Estimates, from a fitted model

# ML-estimated direct gap [electronvolts]; ML-estimated volume per atom [Å³/atom]; ML-estimated enthalpy of formation ΔH_f [eV/at.]; ML-estimated θ_D [K]
Sr2Ca3Mo3O14: 4.57 14.55 -2.8 370
Cs3Gd2Br9: 4.50 36.7 -2.2 130
AlCuP2S6: 3.09 19.78 -0.60 270
BeGeP2: 2.13 17.40 -0.36 550
CuTm0.8Ga0.2S2: 2.50 19.64 -1.4 280
Al3Ga10MoN15: 3.80 11.49 -0.8 620
Pr2In6Te5Se7: 1.41 29.7 -0.9 180
(CH3OH3)3Bi2I9: 2.33 19.00 -0.43 140
Al0.1P0.9: 1.92 19.80 -0.21 390
Sr3N2 (Ia-3): 1.56 23.0 -0.69 290
Mg2SnGeMoP6: 1.19 19.57 -0.41 360
Ag1.99Te0.5S0.5: 0.84 21.1 -0.12 140
Al3As3Ir: 1.31 19.15 -0.62 330
LaTe4P4: 1.22 27.8 -0.53 200
Al0.2Fe1.8O3: 2.27 10.20 -1.9 590
BiN: 1.10 17.87 0.37 240
EuBr2: 3.69 31.8 -2.4 160
Ga2Sn2Se5: 1.65 26.2 -0.57 200
NaAg4S4: 1.46 20.7 -0.32 180
TiIrAs: 2.07 16.15 -0.9 320
BaTi2HfO7: 4.01 12.88 -3.5 440
ScSeCl (Pmmn): 2.88 25.2 -2.1 250
Ir2N2O7: 1.36 12.37 -0.39 290
InSI: 2.96 31.8 -0.67 150